Surrogate-model predictions

* cubic MgAu(111) grown on tetragonal BaSrTi2O6(110) [perovskite (100)]: estimated r²SCAN+rVV10 (remark: this method failed a lab check: work of separation) work of separation W_sep 1.74 J m-2
* hexagonal Cd(0001) grown on hexagonal WS2(0001): estimated r²SCAN+rVV10 (remark: this method failed a lab check: work of separation) work of separation W_sep 0.4 J m-2
* cubic TaN(100) grown on cubic RbH(110): estimated r²SCAN+rVV10 (remark: this method failed a lab check: work of separation) work of separation W_sep 0.81 J m-2
* α-Pt2Si(101) grown on tetragonal TiAlN2(001) [rock salt (100)]: estimated r²SCAN+rVV10 work of separation W_sep 2.56 J m-2
* face-centered cubic Ag(111) grown on tetragonal Ga2Te5(121): estimated r²SCAN+rVV10 (remark: this method failed a lab check: work of separation) work of separation W_sep 1.05 J m-2
* AgMg(110)/HfSi(111): estimated r²SCAN+rVV10 (remark: this method has passed no lab check, and failed one on pairs that react) work of separation W_sep 2.12 J m-2
* I4/mcm Zr2Si(001) on C2/m Y2Si2O7(110): estimated r²SCAN+rVV10 (remark: this method failed a lab check: work of separation) work of separation W_sep 1.67 J m-2
* tetragonal YSi2(101) grown on CsCl-type PrHg(110): estimated r²SCAN+rVV10 work of separation W_sep 1.88 J m-2
* anti-ThCr2Si2-type Gd2BiO2(001) grown on cubic CaO(100): estimated r²SCAN+rVV10 (remark: this method failed a lab check: work of separation) work of separation W_sep 0.77 J m-2
* AlB2-type YSi2(10-11) grown on orthorhombic YGe3(001): estimated r²SCAN+rVV10 work of separation W_sep 1.51 J m-2
* fcc Rh(110) grown on orthorhombic Mo2C(010): estimated r²SCAN+rVV10 work of separation W_sep 4.95 J m-2
* cubic LaPd3(100) grown on orthorhombic AuSn4(110): estimated r²SCAN+rVV10 work of separation W_sep 2.76 J m-2
* orthorhombic YGe3(010) grown on tetragonal BaCu2O2(001): estimated r²SCAN+rVV10 (remark: this method failed a lab check: work of separation) work of separation W_sep 2.45 J m-2
* P4/nmm NdOBr(001) on Pnma Sb2S3(100): estimated r²SCAN+rVV10 work of separation W_sep 0.18 J m-2
* hexagonal SrP(10-10) grown on hexagonal BaAgP(11-20): estimated r²SCAN+rVV10 work of separation W_sep 1.32 J m-2
* Fm-3m HfC(100) on Pnma NiSi(011): estimated r²SCAN+rVV10 work of separation W_sep 2.7 J m-2
* tetragonal InBi(001) grown on 413 MAX phase AlTi4N3(0001): estimated r²SCAN+rVV10 work of separation W_sep 2.66 J m-2
* tetragonal Ir3Si(110) grown on cubic Cu3TaS4(100): estimated r²SCAN+rVV10 (remark: this method failed a lab check: work of separation) work of separation W_sep 2.09 J m-2
* bcc Na(100) grown on cubic Co2MnGa(110): estimated r²SCAN+rVV10 work of separation W_sep 1.27 J m-2
* cubic Sr3SnO(110) grown on hexagonal Ti(0001): estimated r²SCAN+rVV10 work of separation W_sep 1.31 J m-2
* orthorhombic W2C(111) grown on cubic Laves phase YNi2(100): estimated r²SCAN+rVV10 work of separation W_sep 4.17 J m-2
* hexagonal BN(0001) grown on spinel Ag2MoO4(111): estimated r²SCAN+rVV10 work of separation W_sep 0.38 J m-2
* orthorhombic GeF2(101) grown on hexagonal MoSe2(0001): estimated r²SCAN+rVV10 work of separation W_sep 0.19 J m-2
* rhombohedral NiS(11-20) grown on cubic FeNi3(110): estimated r²SCAN+rVV10 work of separation W_sep 3.28 J m-2